Crystal  Symmetry  System  Theory  Workfunction [eV]
(10$\bar{1}$1)-oriented Mn5Si3-type Nb$_5$Si$_3$ surface  -  -  ML-DFT-PBEsol  3.93
(1 0 $\bar{1}$)-oriented monoclinic Ag$_3$PtSbTe$_4$ surface  Pc  -  ML-r2SCAN+rVV10  4.92
(1 0 0)-oriented monoclinic Ca$_2$CuGe$_2$ surface  C2/m  -  ML-DFT (r2SCAN)  2.66
(0 1 1)-oriented orthorhombic Sc$_3$InO surface  Pnma  -  ML-r2SCAN+rVV10  3.54
(1 1 0)-oriented orthorhombic Y$_3$RuN surface  Cmcm  -  ML-DFT (r2SCAN)  2.92
(21$\bar{3}$1)-oriented trigonal Ti$_2$N surface  P$\bar{3}$1m  -  ML-DFT (r2SCAN)  3.42
(1 1 2)-oriented tetragonal TiNbAl$_6$ surface  P4/mmm  -  ML-r2SCAN+rVV10  4.27
KBaRh3MgBi4  P-1  (001) surface  ML-r2SCAN+rVV10  2.31